Estimated by a model fitted to DFT

| formula | method | remark | separation work [J m⁻²] |
|---|---|---|---|
| Au(111) [Fm-3m]/RbSmSe2(0001) [R-3m] stack | surrogate r²SCAN+rVV10 | this method failed a lab check: work of separation | 0.43 |
| Ta2Ni(110) [I4/mcm]/BAs(110) [F-43m] stack | surrogate r²SCAN+rVV10 | this method failed a lab check: work of separation | 3.66 |
| NbAs(001) [I41md]/PdCoO2(0001) [R-3m] stack | surrogate r²SCAN+rVV10 | - | 5.69 |
| AuSn(0001) [P63/mmc]/HfS2(0001) [P-3m1] stack | surrogate r²SCAN+rVV10 | this method failed a lab check: work of separation | 0.54 |
| TiIr3(100) [Pm-3m]/NbIr3(110) [Pm-3m] stack | surrogate r²SCAN+rVV10 | - | 5.54 |
| LaPt2(111) [Fd-3m]/Co2FeAl(110) [Fm-3m] stack | surrogate r²SCAN+rVV10 | - | 2.83 |
| Ti3B4(001) [Immm]/TiO2(110) [P42/mnm] stack | surrogate r²SCAN+rVV10 | this method failed a lab check: work of separation | 3.11 |
| Cmmm Ta5B6(010) on P4/nmm ZrS(001) | surrogate r²SCAN+rVV10 | - | 2.6 |
| Cmcm ZrSi2(010) on Cmc21 Rb2S3(110) | surrogate r²SCAN+rVV10 | this method failed a lab check: work of separation | 1.51 |
| Os(10-10) [P63/mmc]/Ba2ZnN2(001) [I4/mmm] stack | surrogate r²SCAN+rVV10 | this method failed a lab check: work of separation | 2.87 |
| Hf2S(0001) [P63/mmc]/ThN(111) [Fm-3m] stack | surrogate r²SCAN+rVV10 | - | 3.56 |
| Cmcm CrB(111) on P42/mnm CrO2(101) | surrogate r²SCAN+rVV10 | - | 3.01 |